{"formula": "Pt5Zn6", "sg": "Immm", "xc": "ML-r2SCAN", "ρ(300 K) [μΩ·cm]": 7.4}
{"formula": "a-Sn16Ge53Te11S20", "xc": "ML-r²SCAN+rVV10", "remark": "a learned potential made the glass", "Young's modulus (Y) [GPa]": 48.0}
{"formula": "tetragonal Fe2TcTl", "sg": "I4/mmm", "xc": "ML-r2SCAN", "formation energy [eV/atom]": 0.26}
{"formula": "monoclinic BaSiAs2S6", "sg": "P2_1/c", "xc": "ML-HSE06", "estimated electronic band gap [eV]": 2.96}
{"formula": "rhombohedral P2Se2S", "sg": "R-3m", "xc": "ML-HSE06+D3", "optical permittivity ε_opt": 24.9}
{"formula": "La6Ti2Rh3N10", "sg": "Cmcm", "xc": "ML-r2SCAN", "ωp [eV]": 2.01}
{"formula": "rhombohedral Bi2GeTe4(0001) on trigonal CaZn2As2(0001)", "xc": "ML-r²SCAN+rVV10", "remark": "this method failed a lab check", "work of interfacial separation [J/m^2]": 0.42}
{"formula": "monoclinic USbWSe3", "sg": "C2", "xc": "ML-r²SCAN+rVV10", "shear modulus of elasticity [GPa]": 36.1}
{"formula": "amorphous Si5As5Se83Te7", "xc": "ML-r²SCAN+rVV10", "remark": "a learned potential made the glass", "density ρ [g/cm3]": 4.23}
{"formula": "triclinic Ca4Cu8SeS7", "sg": "P1", "xc": "ML-r²SCAN+rVV10", "average lattice thermal conductivity κL at 300 K without isotope scattering (Boltzmann transport equation, r2SCAN) [W/(m·K)]": 0.86}
{"formula": "trigonal PbBe7S8", "sg": "P3m1", "case": "lead diffusing interstitially, ion charge: 2, path: the easiest", "xc": "ML-HSE06 on a learned potential's paths", "diffusion barrier [eV]": 0.60}
{"formula": "a-(Al2O3)0.582(Bi2O3)0.155(TeO2)0.182(La2O3)0.082", "xc": "ML-r2SCAN", "remark": "a learned potential made the glass", "static dielectric constant": 13.6}
{"formula": "orthorhombic Ca2Er2O5", "sg": "Cmce", "case": "(010)-oriented surface", "xc": "ML-r2SCAN", "remark": "4f levels left out", "ionization energy [eV]": 4.98}
{"formula": "ZrSiSe–monolayer BiOI interface", "xc": "ML-r²SCAN+rVV10", "unrelaxed work of separation W_sep [J/m^2]": 0.24}
{"formula": "a-(SnO2)0.459(Bi2O3)0.189(In2O3)0.162(ZnO)0.189", "xc": "ML-r²SCAN+rVV10", "remark": "a learned potential made the glass", "density ρ [g/cm3]": 7.18}
{"formula": "Pt(111)–TiO2-terminated BaTiO3(001) interface", "xc": "ML-r²SCAN+rVV10 with HSE06 band edges", "n-type SBH [eV]": 0.54}
{"formula": "monoclinic Cu2Al2O5", "sg": "P2/c", "xc": "ML-r²SCAN and HSE06", "optical permittivity ε_opt": 3.75}
{"formula": "monoclinic CaBiCuS3", "sg": "P2_1/m", "case": "bismuth diffusion via vacancies, ion charge: 2, path: the easiest", "xc": "ML-HSE06 on a learned potential's paths", "diffusion barrier [eV]": 1.36}
{"formula": "monoclinic BiSnI5", "sg": "C2/m", "xc": "ML-r2SCAN", "optical dielectric constant calculated with r2SCAN": 6.25}
{"formula": "orthorhombic BaHf2Al3Re6B3", "sg": "Cmcm", "xc": "ML-r2SCAN", "compression modulus [GPa]": 152}
{"formula": "CsRbPdF6", "sg": "P3m1", "xc": "ML-r2SCAN", "effective mass (holes) [m_0]": 19.1}
{"formula": "NbFePd6", "sg": "P4/mmm", "xc": "ML-r2SCAN", "remark": "without LO-TO splitting", "highest-frequency Γ mode without LO–TO splitting [cm⁻¹]": 233}
{"formula": "orthorhombic Ba2BO2F", "sg": "Pnma", "case": "T/K = 300", "xc": "ML-r2SCAN", "phonon thermal conductivity of the isotopically pure crystal [W/(m·K)]": 1.64}
{"formula": "PbTiO3/Sr0.5Ca0.5ZrO3 interface, pseudomorphic on NaTa0.5Sb0.5O3(001)", "xc": "an ML model of a dielectric-dependent hybrid with spin–orbit coupling", "remark": "this method failed a lab check", "valence band lineup (first layer measured from the second layer) [eV]": 1.59}
{"formula": "rhombohedral Ca2ThN2", "sg": "R-3m", "case": "neutral V_N defect, N-rich growth conditions", "xc": "ML-r2SCAN", "energy of formation [eV]": 4.12}
{"formula": "Ta3W5Mo4", "sg": "C2/m", "xc": "ML-r2SCAN", "estimated electronic band gap [eV]": 0.00}
{"formula": "Tb5PTe5", "sg": "C2/m", "xc": "ML-r2SCAN", "ρ(300 K) [μΩ·cm]": 37.9}
{"formula": "monoclinic LiYAs2O7", "sg": "C2", "xc": "ML-r2SCAN", "average linear thermal expansion coefficient at 300 K [×10⁻⁶ K⁻¹]": 5.6}
{"formula": "tetragonal Sr2CaSiO5", "sg": "P4/ncc", "case": "(201)-oriented surface", "xc": "ML-r²SCAN+rVV10", "surface energy σ [J/m^2]": 1.29}
{"formula": "trigonal Ra3CaSn2O6", "sg": "P-3m1", "case": "paired Sn-on-Ca and Ca-on-Sn antisites, charge: 0", "xc": "ML-r2SCAN", "energy required to interchange two atoms on nearby lattice sites [eV]": 2.05}
{"formula": "P-3m1 PtS2(0001) on R-3m CsICl2(12-32)", "xc": "ML-r²SCAN+rVV10", "remark": "this method failed a lab check", "work of interfacial separation [J/m^2]": 0.21}
{"formula": "Os(0001)–Al-terminated Nb2AlC(0001) interface", "xc": "ML-r²SCAN+rVV10", "remark": "this method failed a lab check", "work of separation (WoS) [J/m^2]": 4.86}